Machine-learning estimates, not calculations

## I-4 Cu2ZnSnSe4(100) on P4/nmm SrHCl(001)
ML-r2SCAN+rVV10 results
work of separation W_sep: 0.2 J/m2

## C2/c BiVO4(010) on R-3m B6O(01-12)
ML-r2SCAN+rVV10 results
work of separation W_sep: 3.2 J/m2

## K2S(110) [Fm-3m] deposited on Ca2Al2O5(010) [Ima2]
ML-r2SCAN+rVV10 results
work of separation W_sep: 1.2 J/m2

## FePt(101) [P4/mmm] deposited on ZnF2(101) [P4_2/mnm]
ML-r2SCAN+rVV10 results
remark: this method failed a lab check: work of separation
work of separation W_sep: 1.5 J/m2

## Ni(100) [Fm-3m] deposited on InSe(0001) [P-6m2]
ML-r2SCAN+rVV10 results
remark: this method failed a lab check: work of separation
work of separation W_sep: 1.3 J/m2

## La(111)/SrMoO4(112)
ML-r2SCAN+rVV10 results
remark: this method failed a lab check: a work of adhesion's change between two substrates
work of separation W_sep: 1.7 J/m2

## CoB(001) [Pnma] deposited on ZrSiSe(001) [P4/nmm]
ML-r2SCAN+rVV10 results
work of separation W_sep: 1.3 J/m2

## ZrTe(10-10) [P-6m2] deposited on Ba2ZnSb2(011) [Ibam]
ML-r2SCAN+rVV10 results
remark: this method failed a lab check: work of separation
work of separation W_sep: 0.6 J/m2

## Ru(0001)/ZrSi(210)
ML-r2SCAN+rVV10 results
remark: this method has passed no lab check, and failed one on pairs that react
work of separation W_sep: 4.1 J/m2

## Os(10-10) [P6_3/mmc] deposited on NaBr(100) [Fm-3m]
ML-r2SCAN+rVV10 results
remark: this method failed a lab check: work of separation
work of separation W_sep: 0.8 J/m2

## P63/mcm Ti5Si3(10-11) on Pnma SnSe(100)
ML-r2SCAN+rVV10 results
remark: this method failed a lab check: work of separation
work of separation W_sep: 2.2 J/m2

## Zr5Si3(0001) [P6_3/mcm] deposited on Mg(0001) [P6_3/mmc]
ML-r2SCAN+rVV10 results
work of separation W_sep: 2.1 J/m2

## Pnma PrScO3(100) on Imma NiFe2O4(100) [spinel (110)]
ML-r2SCAN+rVV10 results
work of separation W_sep: 2.7 J/m2

## CdS(110) [F-43m] deposited on Bi2GeO5(100) [Cmc2_1]
ML-r2SCAN+rVV10 results
work of separation W_sep: 0.6 J/m2

## HoTl(111) [Pm-3m] deposited on YMg(110) [Pm-3m]
ML-r2SCAN+rVV10 results
work of separation W_sep: 1.9 J/m2

## P-3m1 CaMg2N2(10-11) on P2/c MgWO4(010)
ML-r2SCAN+rVV10 results
work of separation W_sep: 0.9 J/m2

## Cs(110) [Im-3m] deposited on TbMg(100) [Pm-3m]
ML-r2SCAN+rVV10 results
work of separation W_sep: 0.6 J/m2

## K(100) [Im-3m] deposited on HfN(100) [Fm-3m]
ML-r2SCAN+rVV10 results
work of separation W_sep: 0.4 J/m2

## Pmmn Ag3Sn(100) on P63/mmc Ti3AlC2(0001)
ML-r2SCAN+rVV10 results
work of separation W_sep: 3.6 J/m2

## Fm-3m PaN(111) on P6/mmm ScB2(10-11)
ML-r2SCAN+rVV10 results
work of separation W_sep: 3 J/m2

## P-6m2 LiPd(0001) on Fm-3m NaCl(110)
ML-r2SCAN+rVV10 results
remark: this method failed a lab check: work of separation
work of separation W_sep: 0.6 J/m2

## NbAs(001) [I4_1md] deposited on MgBr2(0001) [P-3m1]
ML-r2SCAN+rVV10 results
remark: this method failed a lab check: work of separation
work of separation W_sep: 0.7 J/m2

## V2MoO8(010) [Cmm2] deposited on NaInSe2(01-12) [R-3m]
ML-r2SCAN+rVV10 results
work of separation W_sep: 0.2 J/m2

## Au(110) [Fm-3m] deposited on RbHoS2(11-20) [R-3m]
ML-r2SCAN+rVV10 results
remark: this method failed a lab check: work of separation
work of separation W_sep: 1 J/m2